| Crystal | Functional | Result |
|---|---|---|
| ZnTe(110) [F-43m]/CaSe(100) [Fm-3m] stack | ML-r2SCAN+rVV10 with HSE06 band edges | valence band lineup (ZnTe measured from CaSe) 0.53 eV |
| Si(110) [Fd-3m]/La2Pd2O5(100) [P4_2/m] stack | ML-r2SCAN+rVV10 with HSE06 band edges | valence band lineup (Si measured from La2Pd2O5) 1.69 eV |
| Ibam Ba2ZnAs2(010) on Fm-3m LiI(100) | ML-r2SCAN+rVV10 with HSE06 band edges | valence band lineup (Ba2ZnAs2 measured from LiI) 2.37 eV |
| SrZrO3(001) [Pnma]/TlSbTe2(10-14) [R-3m] stack | ML-r2SCAN+rVV10 with HSE06 band edges | valence band lineup (SrZrO3 measured from TlSbTe2) -3.23 eV |
| LaSeF(10-10) [P6_3/mmc]/La2O2Se(0001) [P-3m1] stack | ML-r2SCAN+rVV10 with HSE06 band edges | valence band lineup (LaSeF measured from La2O2Se) -0.20 eV |
| Ca3WO6(10-1) [P2_1/c]/As2Te3(001) [C2/m] stack | ML-r2SCAN+rVV10 with HSE06 band edges | valence band lineup (Ca3WO6 measured from As2Te3) -2.97 eV |
| PbF2(111) [Fm-3m]/SrAu2O4(100) [I4_1/a] stack | ML-r2SCAN+rVV10 with HSE06 band edges | valence band lineup (PbF2 measured from SrAu2O4) -0.82 eV |
| CaNb2O6(010) [Pbcn]/Sr2SnS4(010) [Ama2] stack, fit 2 | ML-r2SCAN+rVV10 with HSE06 band edges | valence band lineup (CaNb2O6 measured from Sr2SnS4) -2.17 eV |
| Fm-3m NaCl(110) on P63mc ZnO(10-10) | ML-r2SCAN+rVV10 with HSE06 band edges | valence band lineup (NaCl measured from ZnO) -1.53 eV |
| NaBr(100) [Fm-3m]/SiC2N4(100) [Pn-3m] stack | ML-r2SCAN+rVV10 with HSE06 band edges | valence band lineup (NaBr measured from SiC2N4) -0.08 eV |
| Sc2Si2O7(010) [C2/m]/YInO3(10-10) [P6_3cm] stack | ML-r2SCAN+rVV10 with HSE06 band edges | valence band lineup (Sc2Si2O7 measured from YInO3) -0.52 eV |
| K2PtCl6(111) [Fm-3m]/SnO2(100) [P4_2/mnm] stack | ML-r2SCAN+rVV10 with HSE06 band edges | valence band lineup (K2PtCl6 measured from SnO2) 1.11 eV |
| P21/m Bi2In4S9(001) on I41/a SrWO4(001) | ML-r2SCAN+rVV10 with HSE06 band edges | valence band lineup (Bi2In4S9 measured from SrWO4) 2.53 eV |
| ZnF2(101) [P4_2/mnm]/AlTaO4(010) [Pbcn] stack, fit 4 | ML-r2SCAN+rVV10 with HSE06 band edges | valence band lineup (ZnF2 measured from AlTaO4) -1.56 eV |
| Na2O(111) [Fm-3m]/PbSe(110) [Fm-3m] stack | ML-r2SCAN+rVV10 with HSE06 band edges | valence band lineup (Na2O measured from PbSe) -1.00 eV |
| R-3m CuInO2(11-20) on I4/m CsAgO(110) | ML-r2SCAN+rVV10 with HSE06 band edges | valence band lineup (CuInO2 measured from CsAgO) 1.12 eV |
| BiOBr(001) [P4/nmm]/Ga3PO7(11-20) [R3m] stack | ML-r2SCAN+rVV10 with HSE06 band edges | valence band lineup (BiOBr measured from Ga3PO7) 0.13 eV |
| P42/nmc ZrO2(001) on F-43m ZnTe(110) | ML-r2SCAN+rVV10 with HSE06 band edges | valence band lineup (ZrO2 measured from ZnTe) -3.61 eV |
| ZrOS(100) [P2_13]/SrTiO3(110) [Pm-3m] stack | ML-r2SCAN+rVV10 with HSE06 band edges | valence band lineup (ZrOS measured from SrTiO3) 1.51 eV |
| LaAlO3(01-12) [R-3c]/BaCO3(101) [Pnma] stack | ML-r2SCAN+rVV10 with HSE06 band edges | valence band lineup (LaAlO3 measured from BaCO3) 1.48 eV |
| Fm-3m NaF(100) on P-3m1 BaMg2Bi2(0001) | ML-r2SCAN+rVV10 with HSE06 band edges | valence band lineup (NaF measured from BaMg2Bi2) -6.72 eV |
| RbIO3(11-20) [R3m]/GaP(110) [F-43m] stack | ML-r2SCAN+rVV10 with HSE06 band edges | valence band lineup (RbIO3 measured from GaP) -2.36 eV |
| Fdd2 Ba3P4(110) on P63/mmc WSe2(0001) | ML-r2SCAN+rVV10 with HSE06 band edges | valence band lineup (Ba3P4 measured from WSe2) 0.70 eV |
| Ga2AsP(100) [P-4m2] [zincblende (110)]/Lu2O3(110) [Ia-3] stack | ML-r2SCAN+rVV10 with HSE06 band edges | valence band lineup (Ga2AsP measured from Lu2O3) 2.83 eV |